crystal	method	remark	Schottky barrier Φn [eV]
ScB₂(0001)/Ge₂Sb₂Te₅(0001) stack	ML-r2SCAN+rVV10 with HSE06 band edges	this method failed a lab check	0.0
Au(110)/Ca₃VN₃(010) stack	ML-r2SCAN+rVV10 with HSE06 band edges	this method failed a lab check	1.3
Rh(110)/rhombohedral LaAlO₃(01-12) stack	ML-r2SCAN+rVV10 with HSE06 band edges	this method failed a lab check	2.8
ZrTe(10-11)/Bi₂Se₃(0001) stack	ML-r2SCAN+rVV10 with HSE06 band edges	this method failed a lab check	-0.7
YSb(100)/BeSiN₂(010) stack	ML-r2SCAN+rVV10 with HSE06 band edges	this method failed a lab check	3.4
δ-NbN(100)/SiO₂(101) [I-42d] stack	ML-r2SCAN+rVV10 with HSE06 band edges	this method failed a lab check	3.0
TaNi₂(001)/rhombohedral BaSnO₃(01-12) stack	ML-r2SCAN+rVV10 with HSE06 band edges	this method failed a lab check	0.7
Pbcn Mo2C(010) on P63mc CdS(10-10)	ML-r2SCAN+rVV10 with HSE06 band edges	this method failed a lab check	0.2
Al(100)/wurtzite ZnPo(0001)A [4H polytype] stack	ML-r2SCAN+rVV10 with HSE06 band edges	this method failed a lab check	0.2
Cr₃C(010)/ScN(100) stack	ML-r2SCAN+rVV10 with HSE06 band edges	this method failed a lab check	0.0
TaMoN(001)/hexagonal MoTe₂(0001) stack	ML-r2SCAN+rVV10 with HSE06 band edges	this method failed a lab check	0.2
TaB₂(10-11)/Li₂PdO₂(011) stack	ML-r2SCAN+rVV10 with HSE06 band edges	this method failed a lab check	1.2